Estimates, from a fitted model

Columns: ML-estimated room-temperature thermal conductivity [W/(m K)]; ML-estimated Debye temperature θ_D [kelvins]; ML-estimated highest optical phonon frequency [cm⁻¹]
Cd₃Ga₆Ge₃WS₂₀: 1.29 260 440
I4Pb [P-43m]: 0.492 94 155
FeSr₃Sb₃: 1.08 210 219
Rh₂InF₉: 3.21 310 605
CdTlDyTe₃: 0.58 140 160
As₂PdN₂: 14.1 330 747
Hf₉Ba₉RbSb₁₃: 1.86 190 194
CdLaCsSe₃: 0.73 150 206
Sn3Si2Te6: 0.68 150 412
PrRbO₂ [I4₁/amd]: 2.56 310 416
FeEuSb: 2.50 220 211
CeN₂: 10.9 450 867
BiLiSSe: 0.86 220 297
Mn₂La₄P₅: 2.02 300 325
Zn₂Si: 8.5 410 263
IrErO: 11.3 290 406